All values below are estimates from a machine-learned model of what the named method would give, not calculations or measurements. Some random noise has been added.

For the nearest-neighbour configuration of an added Ti atom on top of the layer and N occupying one S site in 1L-MoS2, ML-estimated HSE gives the association energy (energy released on pairing, with all species neutral) as about 3.0 eV.
The binding energy E_b (isolated defects minus complex) for neutral defects that ML-estimated HSE assigns to a nearest-neighbor H_N–Se_N pair in wurtzite gallium(III) nitride is 2.1 eV.
Note that the ML-estimated HSE association energy (neutral defects, > 0 is attractive) for the S_N-Mo_B associate in h-boron nitride (#194) is about 2.8 eV.
Here the binding energy Eb (> 0 is attractive) for neutral pair from neutral constituents for Br on O's site next to interstitial Hf in alpha-SnO (P4/nmm) is given by ML-estimated HSE as -0.2 eV.
In the ML-estimated HSE description of the (Bi(Sb)–Zr(Ga)) defect complex in gallium(III) antimonide, the binding energy Eb for neutral defects (positive means attraction) is 0.6 eV.
